Estimates, from a fitted model

Columns: ML-estimated shear modulus G [GPa]; ML-estimated heat conductivity [W m⁻¹ K⁻¹]; ML-estimated characteristic Debye temperature [K]
ScCr2C | 90, 12, 551
Re3N7 | 90, 40, 389
CaTl2Ge2 | 19, 13, 175
B4N | 210, 100, 1400
Nb0.2295Ti0.5355B2 | 240, 60, 1062
Cu0.8Cr0.2 | 53, 37, 332
Ag2Ge4O9 | 42, 3.5, 382
Pm1.2Au0.8O3 [Im-3m, cubic] | 60, 2.8, 341
NaFe0.9Co0.1As | 27, 4.0, 274
Sn2CS | 26, 11, 222
NiAs2F12 | 14, 2.5, 260
Na6CrF12 | 16, 2.0, 350
CdIn2P3 | 31, 11, 280
Sn0.2Al0.6Co6.32W0.88 | 90, 14, 425
CaNa4TeO6 | 46, 2.1, 467
PrCo4Ge5 | 74, 15, 394